Approximate values: calculated results with some random noise added.

In this work, the highest transition-state energy among solute hops for vacancy-mediated Mg diffusion on the La sublattice in hexagonal lanthanum(III) oxide (charge state -4) (remark: The guest and the vacancy have formal charges of one sign, so they may repel, and be kept together only by the definition) at the approximate HSE06 hybrid DFT level is 1.41 eV.
At the approximate HSE06 hybrid DFT level, the highest transition-state energy among solute hops for vacancy-mediated Bi diffusion on the C sublattice in diamond-cubic carbon (charge state -1) (remark: r2SCAN's barrier changed by -0.99 eV from the smaller supercell to the larger, so it may not be converged in the cell's size) is 10.21 eV.
The value we adopt for the approximate r2SCAN meta-GGA highest transition-state energy among solute hops of vacancy-mediated Ge diffusion on the Ir sublattice in fcc iridium is about 0.4 eV.
The approximate r2SCAN meta-GGA result for the highest transition-state energy among solute hops of vacancy-mediated O diffusion on the F sublattice in fluorite-type calcium fluoride (charge state 0) is 1.11 eV.
Evaluating the highest transition-state energy among solute hops for vacancy-mediated Ga diffusion on the Zn sublattice in zinc-blende ZnTe (charge state -1) with approximate HSE06 hybrid DFT gives about 1.8 eV.
Estimated highest transition-state energy among solute hops for In migration by the vacancy mechanism in CdTe (F-43m, zinc-blende, on Cd's site, paired with a vacancy of Cd, charge -1) (approximate r2SCAN meta-GGA): 1.23 eV.
Evaluating the highest transition-state energy among solute hops for vacancy-mediated Cl diffusion on the O sublattice in monoclinic zirconium oxide (charge state +3) with approximate HSE06 hybrid DFT gives 1.50 eV.
We consider vacancy-mediated Mn diffusion on the Nb sublattice in bcc niobium metal, for which the approximate r2SCAN meta-GGA highest transition-state energy among solute hops is 0.63 eV.
The predicted highest transition-state energy among solute hops for O migration by the vacancy mechanism in ZrN (Fm-3m, rock-salt, on N's site, paired with a vacancy of N), using approximate r2SCAN meta-GGA, is 2.52 eV.
Going by approximate HSE06 hybrid DFT, the highest transition-state energy among solute hops for Fe migration by the vacancy mechanism in La2O3 (P-3m1, hexagonal, on La's site, paired with a vacancy of La, charge -3, unpaired electrons: 5) should be 1.25 eV.
Estimated highest transition-state energy among solute hops for vacancy-mediated Sc diffusion on the Al sublattice in zinc-blende aluminum arsenide (charge state -3) (approximate r2SCAN meta-GGA): about 0.29 eV.
The highest transition-state energy among solute hops for vacancy-mediated As diffusion on the P sublattice in zinc-blende indium(III) phosphide (charge state +1), according to approximate HSE06 hybrid DFT, is about 2.4 eV.
